Throughout this document, values are a machine-learned model's estimates of what the named functional would produce, not calculations or measurements. Some random noise has been added.

The ML-predicted r²SCAN number for the work of separation after relaxation of SrO-terminated SrTiO3(001) covered first with Mg at a coverage of 0.89 ML and then with Mo(110) (remark: not checked against measurements) is 0.7 J/m^2.
The complex binding energy for neutral pair from neutral constituents (energy cost of separating the pair) for a F–W defect pair (F_{Ge}–W_{i}) in zinc blende Si0.5Ge0.5 (F-43m, chemically ordered alloy), according to ML-predicted HSE06, is 2.0 eV.
We consider a single Sn atom replacing Si where Ca5Ge3 meets Si(001) (remark: an idealized interface), for which the ML-predicted r²SCAN bulk-to-interface transfer energy (dopant energy at the best interface site minus that in the semiconductor) is -1.0 eV.
ML-predicted HSE06 | a dopant-vacancy complex of composition Bi3SbV in diamond cubic Si (Fd-3m) | total binding energy (neutral cluster relative to all its separate neutral parts, positive if bound) | 6.90 eV
With ML-predicted HSE06, the binding energy for neutral pair from neutral constituents (positive if bound) for phosphorus incorporated on the oxygen sublattice neighboring the hydrogen interstitial in m-hafnia is 3.2 eV.
The ML-predicted HSE06 association energy for neutral defects (energy cost of separating the pair) for the (Pt_Ge–Pt_i) defect complex in diamond-cubic germanium (Fd-3m) is 1.35 eV.
Evaluating the minimum segregation energy (interface minus semiconductor interior, at the most favourable site) for Sn at a site normally held by Si in the interfacial region of Sc3In/Si(110) (remark: an idealized interface) with ML-predicted r²SCAN gives -0.1 eV.
Based on ML-predicted HSE06, the binding energy (positive if they attract) (between neutral defects) for Co on Ge's site next to interstitial O in diamond-cubic Ge (Fd-3m) is estimated at 0.60 eV.
As for a strontium–sodium defect pair (SrGe–NaGe) in diamond-cubic Ge (Fd3̄m), the Eb (> 0 is attractive) for neutral defects with ML-predicted HSE06 comes out at 2.83 eV.
In the case of an interstitial C atom sitting between the Ir (fcc) film and the Si(001) surface (remark: an idealized interface), the energy of segregation (dopant at the optimal interface site minus dopant in the semiconductor) from ML-predicted r²SCAN is about -2.33 eV.
ML-predicted HSE06 | a Sc substitutional on Zn neighboring a Si substitutional on O (Sc_Zn–Si_O) in ZnO | binding energy (neutral defects, energy released on pairing) | 0.3 eV
The association energy (neutral pair from neutral constituents, positive if bound) that ML-predicted HSE06 assigns to a nitrogen vacancy adjacent to a gold interstitial in wurtzite GaN (P6_3mc, No. 186) is 5.4 eV.
